Values estimated by a neural network for real and hypothetical materials.

ML-DFT (r2SCAN) run on Na2Cs4S3 (C2/m) finished: electronic band gap at the r2SCAN level without SOC = 2.53 eV
ML-DFT (r2SCAN) run on ZnCdSeS (C2) finished: electronic band gap at the r2SCAN level without SOC = 1.61 eV
ML-DFT (r2SCAN) run on CsAsN2 (C2/c, #15) finished: electronic band gap at the r2SCAN level without SOC = 3.07 eV
ML-DFT (r2SCAN) run on Rb2PbI4 (C222) finished: electronic band gap at the r2SCAN level without SOC = 3.06 eV
ML-DFT (r2SCAN) run on In3PbSi2O9 (P2_1/c, #14) finished: electronic band gap at the r2SCAN level without SOC = 2.45 eV
ML-DFT (r2SCAN) run on Ba4MgH10 (R-3m, #166) finished: electronic band gap at the r2SCAN level without SOC = 2.80 eV
ML-DFT (r2SCAN) run on BiYV2O8 (P-3m1) finished: electronic band gap at the r2SCAN level without SOC = 3.24 eV
ML-DFT (r2SCAN) run on Li3CuAl2O4F2 (P-1, #2) finished: electronic band gap at the r2SCAN level without SOC = 2.80 eV
ML-DFT (r2SCAN) run on NaLi11Al2Rh6O18 (Pm, #6) finished: electronic band gap at the r2SCAN level without SOC = 1.44 eV
ML-DFT (r2SCAN) run on Nb2MnRhSn2 (Pm, #6) finished: electronic band gap at the r2SCAN level without SOC = 0.34 eV
ML-DFT (r2SCAN) run on Ge16H12N2O4VS (P-1, #2) finished: electronic band gap at the r2SCAN level without SOC = 0.95 eV
ML-DFT (r2SCAN) run on K4BeO3 (P-1) finished: electronic band gap at the r2SCAN level without SOC = 2.56 eV